Approximate values from a learned model:

ML-r2SCAN+rVV10 run on C17H16Pd2S3 (P-1, triclinic) finished: electron effective mass = 4 m_e
ML-r2SCAN+rVV10 run on Br6CaHf (P-42c, tetragonal) finished: electron effective mass = 2.7 m_e
ML-r2SCAN run on Li4MgN2 (R-3m) finished: electron effective mass = 0.4 m_e
ML-r2SCAN run on CsCdPdF5 (Imma) finished: electron effective mass = 2.2 m_e
ML-r2SCAN run on CsLi8Mg3O10P (P2_1/m, monoclinic) finished: electron effective mass = 0.6 m_e
ML-r2SCAN+U run on CuO14Ti4W2 (P2_1/m, monoclinic) finished: electron effective mass = 3 m_e
ML-r2SCAN+U run on SrCo2O4 (Pnma) finished: electron effective mass = 1.7 m_e
ML-r2SCAN+rVV10 run on C3H8CaNO7P (P2_1, monoclinic) finished: electron effective mass = 7 m_e
ML-r2SCAN+U+rVV10 run on Cs16Na7Y8AgI48 (P-1) finished: electron effective mass = 3 m_e
ML-r2SCAN+rVV10 run on BiKS (P6_3, hexagonal) finished: electron effective mass = 0.4 m_e
ML-r2SCAN+rVV10 run on H10N18O2Te6 (P-1, triclinic) finished: electron effective mass = 1.4 m_e
ML-r2SCAN run on F6KRb2Rh (I4/m, tetragonal) finished: electron effective mass = 4 m_e
ML-r2SCAN+rVV10 run on C12H28N4O2V2 (P-1, triclinic) finished: electron effective mass = 20 m_e
ML-r2SCAN run on ThH2F2 (I-4m2) finished: electron effective mass = 3 m_e
ML-r2SCAN run on Br6InK3O18 (P-1, triclinic) finished: electron effective mass = 2.1 m_e
ML-r2SCAN+rVV10 run on Bi3S4SbSe4 (I4, tetragonal) finished: electron effective mass = 0.27 m_e